According to ML-r²SCAN, RbCo5S8 [C2/m] has a mean lattice thermal conductivity with one isotope of each element at 300 K by the Boltzmann equation in r2SCAN of 5.7 W/(m K).

At the ML-HSE level, CuZn(CO3)(OH) [#7] shows an electronic permittivity of 2.97.

According to an ML model of a dielectric-dependent hybrid + SOC, the junction between SrSnO3 and SrGe0.25Ti0.75O3 on a (001) Ba0.5Pb0.5TiO3 substrate (remark: this method failed a lab check) has a hole barrier from the first layer into the second of -0.96 eV.

According to ML-r2SCAN+rVV10 with HSE06 band edges, Cr(110) on Si2N2O(010) (sinoite structure) has an electron barrier of 3.78 eV.

According to ML-HSE06 + SOC, the junction between InP0.625As0.375 and Al0.75In0.25As on a (001) GaP substrate (remark: this method failed a lab check) has a hole barrier from the first layer into the second of 0.28 eV.

According to ML-r2SCAN+rVV10 with HSE06 band edges, Ta vacancy in AgCu2TaSe4 [P-42m] (remark: further charges may be stable) has a transition level above valence band (0/-1) of 0.98 eV.

At the ML-HSE level, the (112) Ga2SiTe surface [#122] (from the bulk band edges) shows an ionization potential of 5.09 eV.

At the ML-r²SCAN level, the (121) BaSrYTaO6 surface [#86] shows an ionization potential of 5.58 eV.

At the ML-r²SCAN level, PrYHf2F14 [#4] shows a hole mass of 24.5 m_e.

At the ML-r2SCAN+rVV10 with HSE06 band edges level, the Ca-terminated CaZrO3 (010)/Ni (001) interface shows an electron barrier of 2.06 eV.

According to ML-r²SCAN, the (310) BaCa3Sc2Nb2O12 surface [#201] has a surface energy of 1.38 J/m².

At the ML-r2SCAN+rVV10 level, Ag(001) on InTaO4(010) (wolframite structure) (remark: this method failed a lab check) shows a work of separation of 1.02 J/m².

According to ML-HSE, Fr2GeSb2Ru2Se2O15 [#82] has a predicted band gap of 2.52 eV.

At the ML-r²SCAN level, CaSO4·H2O [#15] (remark: without LO-TO splitting) shows a top optical phonon of 3423 cm⁻¹.

According to ML-r2SCAN with HSE06's shift, amorphous B7S90Te3 (remark: a learned potential made the glass; this method failed a lab check) has a predicted Tauc gap of 2.20 eV.

At the ML-HSE06 + SOC level, the junction between In0.1875Al0.125Ga0.6875As0.625P0.375 and Al0.4375Ga0.5625As0.5625Sb0.4375 on a (110) AlP0.375Sb0.625 substrate (remark: this method failed a lab check) shows a hole barrier from the first layer into the second of -0.21 eV.